Estimates, from a fitted model

# ML-estimated lattice parameter a [Å]
CeIr4Sb12 (cerium iridium antimonide) (Im-3) | 9.5
TiSiPd (F-43m) | 6.3
Ce0.89Ho0.11O1.975 (Fm-3m) | 5.70
Ga0.3In0.7N (gallium indium nitride) (P6_3mc) | 3.54
Li5Pt2F9 (lithium platinum fluoride) (I4/mcm) | 5.88
YSr2Se (Fm-3m) | 5.20
Li0.376Ag0.564CoO2 (lithium silver cobalt oxide) (R-3m) | 3.10
Y-Mn-Sn-Ga compound YMn6Sn5.6Ga0.4 (P6/mmm) | 5.49
KMoO6Ta (Fd-3m) | 10.4
LaBaCo4O7 (lanthanum barium cobalt oxide) (P6_3mc) | 5.99
Al2ZnHg4O8 (aluminum zinc mercury oxide) (F-43m) | 7.8
CoNiGe (cobalt nickel germanide) (P6_3/mmc) | 3.76
magnesium chloride fluoride (P4/nmm) | 3.79
Br4STl6 (P4/mnc) | 9.0
Ba3CuPdO6 (barium copper palladium oxide) (R-3c) | 10.4
Fe3NaTa0.85Nb0.15O6 (R-3c) | 6.14